# Properties predicted by machine learning for possibly hypothetical materials

| Compound | Space group | Functional | Remark | Result |
|---|---|---|---|---|
| Sm3BiO6 | R-3 | ML-r2SCAN, quasi-harmonic to first order | - | direction-averaged linear expansion coefficient αL(300 K) computed with the r2SCAN functional 7.1 ppm/K |
| AlGa2BiSe6(001) | C2/c | ML-r2SCAN+rVV10 | - | surface energy γ 0.20 J/m2 |
| ZnTi3N | Cmcm | ML-hybrid DFT (HSE06) | - | predicted Eg 0.00 eV |
| Ca2SrF7 | Cm | ML-DFT (r2SCAN) | - | effective mass of a hole (m*h) 8.0 m_0 |
| AlAs0.4375Sb0.5625/In0.125Ga0.875As0.1875Sb0.8125 (substrate: GaAs0.375Sb0.625(001)) | - | ML-HSE06+SOC | this method failed a lab check | ΔEv (AlAs0.4375Sb0.5625 relative to In0.125Ga0.875As0.1875Sb0.8125) -0.74 eV |
| Rb3EuP2O8 | P-6m2 | ML-hybrid DFT (HSE06) | - | ion-clamped dielectric constant 2.65 |
| BeO(10-10) [P63mc] deposited on MgSiSb2(110) [I-42d] | - | ML-r2SCAN+rVV10 with HSE06 band edges | - | ΔEv (BeO relative to MgSiSb2) -4.40 eV |
| Na3GaP2O8 | C2/c | ML-DFT (r2SCAN) | - | modulus of rigidity (G) 39.4 GPa |